According to ML-DFT-r2SCAN, C3 Li4 Y2 Zn3 [C2/c, no. 15] has a DOS at the Fermi level of 0.277 per eV per atom.
According to ML-r2SCAN and HSE06, O4 Sm2 Zn1 [I4/mmm, no. 139] has a max. polar LO freq. of 681 cm-1.
According to ML-DFT-r2SCAN, Al5 Ba8 S5 Zn6 [P2<sub>1</sub>/c, no. 14] has a Debye temperature of 246 K.
According to ML-r2SCAN+rVV10, F3 S1 Sb1 [P1, no. 1] has an elastic modulus c<sub>44</sub> of 10.9 GPa.
At the ML-DFT-r2SCAN level, Al1 Ir3 Sn3 [P4mm, no. 99] shows a Young's modulus of elasticity of 172 GPa.
According to ML-DFT-r2SCAN, Ag1 Ga5 [C2/m, no. 12] has a DOS at the Fermi level of 0.321 per eV per atom.
At the ML-DD-r2SCANH level, Cs2 O1 [Fm-3m, no. 225] shows a minimum direct energy gap less the fundamental gap with the dielectric-dependent hybrid DD-r²SCANH of 0.307 eV.
According to ML-DFT-r2SCAN, Li8Pa3Ni4S15 [P3m1] has an absorptive part of the interband relative permittivity at 5 eV of 5.60.